crystal	space group	system	method	remark	result
hexagonal WN (0001) contact on orthorhombic Sr<sub>2</sub>GeSe<sub>4</sub> (100)	-	-	ML-r2SCAN+rVV10 with HSE06 band edges	this method failed a lab check	Schottky barrier height for electrons 0.6 eV
Sc<sub>4</sub>Au<sub>2</sub>O<sub>9</sub>	Pbcn, no. 60	-	ML-r²SCAN	-	hole mass 3.1 mₑ
AgCuZnSnSe4	I-4	substitutional Er on the Ag site	ML-r2SCAN+rVV10 with HSE06 band edges	further charges may be stable; 4f levels left out	trap level E<sub>t</sub> − E<sub>v</sub> (+1/0) 0.7 eV
Na2TaPN4	I-4	(210) surface	ML-r²SCAN	-	E<sub>vac</sub> − E<sub>VBM</sub> 3.8 eV
MgF2	Pbcn	interstitial H	ML-DD-RSH-CAM	further charges may be stable	trap level E<sub>t</sub> − E<sub>v</sub> (+1/0) 8.9 eV
Rb3Mg2Cl7	I4/mmm	-	ML-r²SCAN	-	Tr(κ<sub>L</sub>)/3 of the isotopically pure material at 300 K (BTE, r2SCAN functional) 1.1 W/m-K
β-Al<sub>1.25</sub>Lu<sub>0.5</sub>Ga<sub>0.25</sub>O<sub>3</sub>/β-(Al<sub>0.75</sub>Ga<sub>0.25</sub>)<sub>2</sub>O<sub>3</sub> heterostructure, coherently strained to (001)-oriented β-Al<sub>0.5</sub>Ga<sub>1.5</sub>O<sub>3</sub>	-	-	an ML model of a dielectric-dependent hybrid with spin–orbit coupling	this method failed a lab check	CBO (β-Al<sub>1.5</sub>Ga<sub>0.5</sub>O<sub>3</sub> − β-Al<sub>1.25</sub>Lu<sub>0.5</sub>Ga<sub>0.25</sub>O<sub>3</sub>) -0.1 eV
SrCa<sub>4</sub>Ir	Immm, no. 71	-	ML-r²SCAN	without LO-TO splitting	ω<sub>max</sub>(Γ) 211 1/cm
Ag<sub>2</sub>Cr<sub>3</sub>TaS<sub>8</sub>	P2/m, no. 10	-	ML-r²SCAN	-	ε<sub>s</sub> 22
Dy2In2FeNiPt4	Pmn21	In and Pt on each other's sites, charge: 0	ML-r²SCAN	-	formation energy of a close antisite pair 1.1 eV
cubic SrTiO<sub>3</sub> (100) deposited on cubic BaSnO<sub>3</sub> (100)	-	-	ML-r2SCAN+rVV10 with HSE06 band edges	-	VBO (SrTiO<sub>3</sub> − BaSnO<sub>3</sub>) 0.4 eV
zirconium	P6/mmm, no. 191	zirconium vacancy migration, path: the easiest	ML-r2SCAN on a learned potential's paths	-	migration barrier E<sub>m</sub> 0.5 eV